Machine-learning estimates, not calculations

| crystal | symmetry | case | method | remark | result |
|---|---|---|---|---|---|
| AlN | P63mc | -1 state of vacancy-mediated Sb_Al (V_Al partner), wurtzite | ML-estimated r2SCAN | - | migration barrier 2.96 eV |
| ZrO2 | P42/nmc | interstitial Si diffusion, tetragonal, charge 0 | ML-r2SCAN | - | activation energy for migration 1.42 eV |
| β-Si3N4 | - | P on N's site next to interstitial C | ML-HSE06 | shallow levels aren't counted | transition level above valence band (+2/+1) 1.51 eV |
| bixbyite Sc2O3 | - | Mg at a Sc site paired with an Y_Sc substitution | ML-estimated HSE06 | - | charge-conserving binding energy for Mg_Sc(+1) + Y_Sc(0) → Mg_Sc–Y_Sc(+1) 0.33 eV |
| CaF2 | - | interstitially diffusing Pt with charge 0, fluorite-type | ML-predicted HSE06 | - | migration barrier 1.01 eV |
| zinc-blende GaAs | - | substitutional Na on the Ga sublattice beside a Ca atom occupying a Ga site | estimated HSE06 | shallow levels aren't counted | ε(-1/-2) − E_V 0.46 eV |
| monoclinic HfO2 | - | nearest-neighbor pair of a copper atom at an interstitial site and a hafnium vacancy | surrogate HSE06 | shallow levels aren't counted | transition level below conduction band (-2/-3) 2.1 eV |
| wurtzite GaN | P63mc | As_N substitutional defect paired with one W atom in place of a host Ga atom at nearest-neighbour distance | ML-predicted HSE06 | - | charge-neutral pair binding energy 0.62 eV |